Surrogate-model predictions

1. Fd-3m SrPd2 (111)/P4/mcc NbTe4 (111) junction: surrogate r2SCAN+rVV10 work of separation 1.9 J/m²
2. Fe (110) on MoB2 (10−14) (rhombohedral MoB2 structure): surrogate r2SCAN+rVV10 (remark: this method has passed no lab check, and failed one on pairs that react) work of separation 4.49 J/m²
3. Fm-3m LiI (100)/P63mc CdS (10-10) junction: surrogate r2SCAN+rVV10 work of separation 0.4 J/m²
4. Fm-3m ThP (100)/R-3m Ca2AsI (10-14) junction: surrogate r2SCAN+rVV10 (remark: this method failed a lab check: work of separation) work of separation 0.54 J/m²
5. I4mm Pb2ZrTiO6 (110) [perovskite (100)]/I-4 ZnIn2Se4 (100) junction: surrogate r2SCAN+rVV10 work of separation 0.32 J/m²
6. Fm-3m VH2(111) on I-42d AgGaTe2(110): surrogate r2SCAN+rVV10 (remark: this method failed a lab check: work of separation) work of separation 0.62 J/m²
7. I4/mmm In (101)/I4/mcm Nb5Ge3 (101) junction: surrogate r2SCAN+rVV10 work of separation 2.36 J/m²
8. R-3m B13C2 (01-12)/Cmcm La3TaO7 (100) junction: surrogate r2SCAN+rVV10 (remark: this method failed a lab check: work of separation) work of separation 1.85 J/m²
9. P41212 SiO2(101) on R-3c IrF3(0001): surrogate r2SCAN+rVV10 work of separation 1.51 J/m²
10. Pmmn CrSBr (001)/I4/mmm CsAuCl3 (001) junction: surrogate r2SCAN+rVV10 work of separation 0.15 J/m²
11. I-42m Cu2HgSiTe4 (001)/P4/nmm AgLaOS (102) junction: surrogate r2SCAN+rVV10 work of separation 0.61 J/m²
12. P63/mcm Hf5Ge3 (10-10)/Fm-3m Pb (100) junction: surrogate r2SCAN+rVV10 work of separation 2.19 J/m²
13. Im-3m Nb(100) on I4/mmm Ca4Sb2O(001): surrogate r2SCAN+rVV10 (remark: this method failed a lab check: work of separation) work of separation 1.63 J/m²
14. P63/mmc Dy (10-10)/Pnnm FeP2 (101) junction: surrogate r2SCAN+rVV10 (remark: this method failed a lab check: work of separation) work of separation 3.7 J/m²
15. I-4 Cu2ZnGeTe4 (001)/Fm-3m MgO (100) junction: surrogate r2SCAN+rVV10 work of separation 0.61 J/m²
16. Fe(110) on IrO2(100) (rutile structure): surrogate r2SCAN+rVV10 (remark: this method has passed no lab check, and failed one on pairs that react) work of separation 3.92 J/m²
17. Cmcm CaPtO3 (001)/R-3m YOF (0001) junction: surrogate r2SCAN+rVV10 work of separation 0.66 J/m²
18. I4/mmm TiGa3 (112)/Fm-3m Ir (111) junction: surrogate r2SCAN+rVV10 work of separation 4.3 J/m²
19. Fd-3m YIr2 (100)/P-3m1 La2O3 (01-11) junction: surrogate r2SCAN+rVV10 (remark: this method failed a lab check: work of separation) work of separation 1.33 J/m²
20. Cmc21 BaZnF4 (010)/Pnma LaScO3 (100) junction: surrogate r2SCAN+rVV10 work of separation 1.03 J/m²
21. P-3m1 Ag2F (10-10)/P4/mmm SrNb4O6 (001) junction: surrogate r2SCAN+rVV10 work of separation 2.15 J/m²
22. R-3m KSmS2 (10-14)/P-4m2 InGaAs2 (100) [zincblende (110)] junction: surrogate r2SCAN+rVV10 work of separation 0.58 J/m²
23. Ce (111) on Zr-ended SrZrO3 (101) (orthorhombic perovskite structure): surrogate r2SCAN+rVV10 (remark: this method failed a lab check: a work of adhesion's change between two substrates) work of separation 1.75 J/m²
24. Fm-3m ThP (100)/Pbca ZnSb (010) junction: surrogate r2SCAN+rVV10 (remark: this method failed a lab check: work of separation) work of separation 0.98 J/m²
25. Im-3m V (111)/P63/mmc PtSn (10-10) junction: surrogate r2SCAN+rVV10 work of separation 3.33 J/m²
26. Fd-3m SrPd2 (110)/Pm-3m TiTc (110) junction: surrogate r2SCAN+rVV10 work of separation 3.15 J/m²
27. Pm-3m Po (100)/P21212 Pd7Se4 (110) junction: surrogate r2SCAN+rVV10 work of separation 1.31 J/m²
28. I4/m Ti5Te4 (100)/P3121 GaPO4 (10-10) junction: surrogate r2SCAN+rVV10 (remark: this method failed a lab check: work of separation) work of separation 0.64 J/m²
29. Pm-3m MgPd(110) on Cmcm BaZnOS(110): surrogate r2SCAN+rVV10 (remark: this method failed a lab check: work of separation) work of separation 1.51 J/m²
30. P42/mnm CrO2 (101)/Pm-3m YbIn (111) junction: surrogate r2SCAN+rVV10 work of separation 2.65 J/m²
31. Pm-3m TlBr (110)/Fm-3m CaF2 (110) junction: surrogate r2SCAN+rVV10 work of separation 0.72 J/m²
32. I-4 Ni3P (110)/Cmcm YGe (010) junction: surrogate r2SCAN+rVV10 work of separation 2.58 J/m²